Neural-network predictions for materials that may not exist (not calculations).

ML-r2SCAN run on Y3MnGe7 (space group Cmcm, No. 63) finished: reflectance (450 nm) = 53.6 %
ML-r2SCAN run on WRu2Ir (space group Pnma, No. 62) finished: reflectance (450 nm) = 64.2 %
ML-r2SCAN run on Mo2RhAu (space group P4/mmm, No. 123) finished: reflectance (450 nm) = 63.4 %
ML-r2SCAN run on Sc2Zn3 (space group Fdd2, No. 43) finished: reflectance (450 nm) = 43.9 %
ML-r2SCAN run on Nb12Si3Ni12As8P4 (space group I4/m, No. 87) finished: reflectance (450 nm) = 48.0 %
ML-r2SCAN run on N6PdIn2 (space group P-62m, No. 189) finished: reflectance (450 nm) = 32.4 %
ML-r2SCAN run on Sc3OGe3Si2 (space group P-62m, No. 189) finished: reflectance (450 nm) = 52.8 %
ML-r2SCAN run on Sr2TiGa7Co2B3 (space group R-3m, No. 166) finished: reflectance (450 nm) = 50.4 %
ML-r2SCAN run on HfZr4Al2Zn4Cu4Ni2 (space group P-6m2) finished: reflectance (450 nm) = 52.4 %
ML-r2SCAN run on Pa4GeCSb (space group Cmcm, No. 63) finished: reflectance (450 nm) = 45.4 %
ML-r2SCAN run on Pd5Ge2 (space group P6_3cm, No. 185) finished: reflectance (450 nm) = 50.2 %
ML-r2SCAN run on Pd2Au4Al3 (space group Cmce, No. 64) finished: reflectance (450 nm) = 53.2 %
ML-r2SCAN run on Ca2Rh3P3 (space group P-62c, No. 190) finished: reflectance (450 nm) = 45.8 %
ML-r2SCAN run on Ca6ZnBi2 (space group P-62m, No. 189) finished: reflectance (450 nm) = 34.9 %
ML-r2SCAN run on KTa7V2C9 (space group P4/mmm, No. 123) finished: reflectance (450 nm) = 39.9 %
ML-r2SCAN run on CaNi4Ge2 (space group P4_2/mnm, No. 136) finished: reflectance (450 nm) = 48.9 %